ML-r2SCAN meta-GGA predicts that Ti2Mo2Ru in R-3m, no. 166 has a C13 of 147 GPa.

ML-r2SCAN meta-GGA gives Zr8Nb36Fe3N in P4/mmm, no. 123 a C13 of 118 GPa.

ML-r2SCAN meta-GGA predicts that Rh8Ir in I4/mmm, no. 139 has a C13 of 208 GPa.

ML-r2SCAN meta-GGA gives MoIr5Ta4 in P4/mmm, no. 123 a C13 of 219 GPa.

ML-r2SCAN+U predicts that falottaite (MnC2O4·3H2O) has a C13 of 25 GPa.

ML-r2SCAN+rVV10 predicts that Ag2InAlTe4 in I-4, no. 82 has a C13 of 42 GPa.

ML-r2SCAN meta-GGA predicts that Ba2PdAuP2 in Immm, no. 71 has a C13 of 41 GPa.

ML-r2SCAN meta-GGA gives Mg5IrAg4 in P4/mmm, no. 123 a C13 of 69 GPa.

ML-r2SCAN meta-GGA predicts that YFe6Si3As3 in P1, no. 1 has a C13 of 61 GPa.

ML-r2SCAN meta-GGA gives TaAl3Ga2O10 in P3m1 a C13 of 127 GPa.

ML-r2SCAN meta-GGA gives nickel aluminum oxide in Pnma, no. 62 a C13 of 126 GPa.

ML-r2SCAN meta-GGA gives Tc3Al13 in R3c a C13 of 71 GPa.